Throughout this document, values are a machine-learned model's estimates of what the named functional would produce, not calculations or measurements. Some random noise has been added.

Estimated relaxed adhesion energy (work per area to split the interface, minimized over which surface keeps the impurity) for Be(0001) deposited over an amount of F equivalent to 0.62 ML on Nb-ended aluminium diboride-type NbB2(0001) (remark: this method has passed no lab check, and failed one on pairs that react) (ML-predicted r2SCAN+rVV10): 0.3 J/m2.
The sequential binding energy (energy with which the preformed neutral cluster holds one further neutral interstitial) that ML-predicted HSE06 assigns to the Au interstitial attached to a dopant-vacancy complex of composition Zn2V in Si is 4.5 eV.
The ML-predicted r2SCAN segregation energy for Hf at an interstitial site sitting between the Nb3Sn (relaxed from COD 1523423) film and the Si(110) surface (remark: an idealized interface) is about -3.1 eV.
Using ML-predicted HSE06, we find that the neutral-state binding energy for the Al-on-Cd substitution with an extra O atom between lattice sites as its nearest neighbour in CdTe (F-43m) is 2.04 eV.
The short answer is that the ML-predicted HSE06 neutral binding energy (referenced to the two isolated neutral defects, positive if pairing is favoured) for one Sc atom in an interstitial position next to a single W interstitial in zinc-blende InP is 1.1 eV.
For a system consisting of an interstitial Co atom attached to the vacancy-centred NV cluster in germanium (remark: all defects neutral), the ML-predicted HSE06 stepwise interstitial binding energy is 3.17 eV.
The ML-predicted HSE06 prediction for the complex binding energy (sum of the two neutral formation energies minus that of the neutral pair) of the Mn_Zr substitutional defect paired with the C_O substitutional defect at nearest-neighbour distance in ZrO2 is 2.9 eV.
For a single B interstitial adjacent to H at a site normally held by O in orthorhombic Si2N2O, the neutral-state binding energy at the ML-predicted HSE06 level of theory is 4.4 eV.
As for Cu(111) bonded to WSi2(001) (molybdenum disilicide structure) with 10.9 B atoms per square nanometre in between (remark: this method has passed no lab check, and failed one on pairs that react), the work of separation (relaxed separated slabs minus the joined interface, per unit area, with the impurity on its preferred side) with ML-predicted r2SCAN+rVV10 comes out at about 2.9 J/m2.
Turning to a pair of adjacent defects in hexagonal La2O3 comprising a single Ga atom replacing La and one Al atom in place of a host La atom, the ML-predicted HSE06 binding energy (cost of moving the two defects far apart, all species neutral) amounts to 0.6 eV.
If ML-predicted r2SCAN is used for interstitial H at the boundary between Si(111) and a film of PtIn2 (remark: an idealized interface), the resulting dopant segregation energy is about -1.1 eV.
The entry for the La/Si(001) heterointerface hosting one Pd atom in an interstitial position (remark: an idealized interface) records the ML-predicted r2SCAN dopant segregation energy (positive if the dopant prefers the semiconductor interior to every interface site) as about -1.8 eV.
